These notes report only estimates from a machine-learned model of what the named methods would give, not calculations or measurements. Some random noise has been added.

The ML-DFT (r2SCAN) separation energy per unit area (after relaxation, impurity kept on the side that minimizes the energy) for the Os(0001)/Co2Si-structured Ni2Si(210) stack with Cl at 0.89 monolayer coverage between the layers (remark: not checked against measurements) is 1.53 J m-2.
For a single O interstitial at an interface site in the a-Zr0.9Y0.1O1.95/Si(100) stack (remark: an idealized interface; a learned potential made the glass), the interfacial segregation energy (energy at the preferred interface site, taking the semiconductor interior as zero) at the ML-DFT (r2SCAN) level of theory is about -1.93 eV.
With exchange and correlation described by ML-hybrid DFT (HSE06), the trap binding energy (last interstitial only, all species neutral, positive if trapped) for Si-I containing interstitial Mo attached to the Mg3V cluster is 2.71 eV.
Question: For a vacancy of Y next to N on O's site in cubic Y2O3 (Ia-3), what is the pair binding energy (neutral pair from neutral constituents, positive = bound) in ML-hybrid DFT (HSE06)? Answer: 1.2 eV.
For a single Al interstitial in the interfacial region of ScRu (relaxed from COD 1523180)/Si(111) (remark: an idealized interface), ML-DFT (r2SCAN) gives the best-site segregation energy (interface minus semiconductor interior) as -2.8 eV.
Turning to Cu(111) in contact with HfO2(-111) (baddeleyite type) across an interface containing Cl impurities at 8.0e14 cm⁻² (remark: this method failed a lab check: a work of adhesion's change between two substrates), the ML-r2SCAN+rVV10 film-substrate work of separation (including relaxation, with the impurity remaining on the surface where it is more stable) amounts to 0.6 J m-2.
For a single Ga atom replacing Ge at the interface between Ag and Ge(111) (remark: an idealized interface), ML-DFT (r2SCAN) gives the dopant segregation energy (best interface site relative to the semiconductor interior, negative if the interface is preferred) as about 0.1 eV.
For an interstitial Zn atom trapped by a cluster of four C substituted next to a vacancy in diamond-cubic Ge (Fd-3m), the trapping energy (energy released when the neutral cluster binds one more neutral interstitial) expected from ML-hybrid DFT (HSE06) is 4.3 eV.
Note on an interface between Nb3Rh and SiGe(110) containing the Ag interstitial (remark: an idealized interface): segregation energy per dopant atom with ML-DFT (r2SCAN) is about -2.61 eV.
This section concerns Ge on a host lattice site at the interface between CoSi and Si(110) (remark: an idealized interface), whose segregation energy (minimum dopant energy over interface sites minus its energy within the semiconductor) in ML-DFT (r2SCAN) is 0.0 eV.
The ML-hybrid DFT (HSE06) result for the binding energy of the complex for neutral defects (> 0 is attractive) of a defect pair of a Mg substitutional and a Ca substitutional in diamond-cubic Ge (Fd3̄m, No. 227) is 2.19 eV.
Property: capture energy (drop in energy on adding one neutral interstitial to the neutral cluster); system: a monovacancy with three C substituted in its first shell in diamond cubic Si (Fd-3m) with Al at an interstitial site attached; ML-hybrid DFT (HSE06) value: 6.1 eV.
The ML-r2SCAN+rVV10 work of adhesion (energy per area to part the interface into relaxed surfaces, leaving the impurity where the energy is lower) for a layer of Au(001) on a substrate of C-ended tungsten carbide-structured WC(0001) with 0.91 ML of C sandwiched between them (remark: this method has passed no lab check, and failed one on pairs that react) is 0.52 J m-2.
Checked the ML-hybrid DFT (HSE06) complex binding energy for neutral pair from neutral constituents (energy cost of separating the pair) for the arsenic–manganese complex (As_O–Mn_i) in fluorite CeO2 and got 2.00 eV.
If ML-r2SCAN+rVV10 is used for Sn(100) on orthorhombic perovskite-structured LaGaO3(120) with 4.1e14 atoms/cm² of S between them (remark: this method failed a lab check: a work of adhesion's change between two substrates), the resulting relaxed separation work (lower of the values for leaving the impurity on the film or on the substrate) is 0.7 J m-2.
